Rough figures, taken from calculations and perturbed at random.

For reference, the approximate HSE06 energy difference ΔE for Si-site substitution in the first Si0.75Ge0.25 atomic layer, measured from the main interface site for aluminum substituted for germanium or silicon at the interface of Si0.75Ge0.25 grown on Si(001) (1.69 x 10^14 cm^-2) (remark: the alloy is an ordered stand-in) is about 0.0 eV.
Our approximate r²SCAN estimate of the energy at an interstitial site in the interface with respect to the main interfacial site for Na as an interstitial at the interface of Ge on Si(111) (1.95×10¹⁴ per cm²) is -0.05 eV.
Question: For the Ge/Si(110) heterostructure with an interfacial Ge or Si atom replaced by B (1.59 x 10^14 cm^-2), what is the substitutional impurity energy in the bulk of the germanium, referenced to the principal interfacial site in approximate r²SCAN? Answer: about -0.12 eV.
Question: For boron substituted for germanium or silicon at the interface of Si0.5Ge0.5 grown on Si(111) (1.95 x 10^14 cm^-2) (remark: the alloy is an ordered stand-in), what is the substitutional impurity energy in the bulk of the silicon, referenced to the principal interfacial site in approximate HSE06? Answer: about 0.27 eV.
In the approximate r²SCAN description of thallium substituted for germanium or silicon at the interface of Si0.5Ge0.5 grown on Si(110) (1.19 x 10^14 cm^-2) (remark: the alloy is an ordered stand-in), the energy difference ΔE for Ge-site substitution in the first Si0.5Ge0.5 atomic layer, measured from the main interface site is about 0.0 eV.
In the case of P substituting for Ge at the interface between GaAs and the Ge(110) substrate (1.46 x 10^14 cm^-2), the energy on the substitutional site in the fourth atomic layer of Ge relative to the main interface site from approximate r²SCAN is about 0.2 eV.
Evaluating the ΔE vs. main interface site (Si site, atomic layer 1 of Si) for carbon substituted for germanium or silicon at the interface of Si0.75Ge0.25 grown on Si(110) (1.19 x 10^14 cm^-2) (remark: the alloy is an ordered stand-in) with approximate r²SCAN gives about 0.01 eV.
Property: energy difference ΔE (Si site in the 2nd Si0.5Ge0.5 atomic plane minus main interfacial site); system: substitutional P on Ge or Si sites at the Si0.5Ge0.5/Ge(001) interface (1.55 x 10^14 cm^-2) (remark: the alloy is an ordered stand-in); approximate r²SCAN value: about 0.02 eV.
For tellurium substituted for germanium or silicon at the interface of Si0.5Ge0.5 grown on Si(110) (1.19 x 10^14 cm^-2) (remark: the alloy is an ordered stand-in), approximate r²SCAN gives the energy at the Si site in bulk Si0.5Ge0.5 relative to the main interface site as about 0.15 eV.
Our approximate HSE06 estimate of the energy difference ΔE for Ge-site substitution in the first Si0.75Ge0.25 atomic layer, measured from the main interface site for antimony substituted for germanium or silicon at the interface of Si0.75Ge0.25 grown on Si(110) (1.19 x 10^14 cm^-2) (remark: the alloy is an ordered stand-in) is about -0.02 eV.
Approximate HSE06 puts the energy at an interstitial site in the interface with respect to the main interfacial site for Cl_i at the GaAs/Ge(001) heterointerface (1.55 x 10^14 cm^-2) (remark: another sort of site lies lower) at -0.01 eV.
For Sc in place of Ga at the interface of InAs on GaSb(001) (1.33×10¹⁴ per cm²), approximate HSE06 gives the energy at the Ga site in bulk GaSb relative to the main interface site as 0.1 eV.
[approximate HSE06] The energy difference ΔE for Si-site substitution in the first Si0.5Ge0.5 atomic layer, measured from the main interface site for zinc substituted for germanium or silicon at the interface of Si0.5Ge0.5 grown on Si(111) (1.95 x 10^14 cm^-2) (remark: the alloy is an ordered stand-in) is about 0.0 eV.
According to approximate HSE06, the energy change on moving the impurity from the main interface site to a substitutional site in the third atomic layer of Si for lead substituted for germanium or silicon at the interface of Si0.75Ge0.25 grown on Si(001) (1.69 x 10^14 cm^-2) (remark: the alloy is an ordered stand-in) equals about -0.03 eV.
As for Cd substituting for Al, Ga or In at the In0.5Al0.5As/In0.5Ga0.5As(001) interface (1.44 x 10^14 cm^-2), the relative energy E_rel at the gallium site in the 4th atomic plane of In0.5Ga0.5As (main interface site as reference) with approximate r²SCAN comes out at 0.01 eV.
For H_i at the Si0.75Ge0.25/Si(110) heterointerface (1.19 x 10^14 cm^-2) (remark: the alloy is an ordered stand-in), we find the approximate r²SCAN energy of an interstitial in bulk Si0.75Ge0.25 relative to the main interface site to be about 0.00 eV.
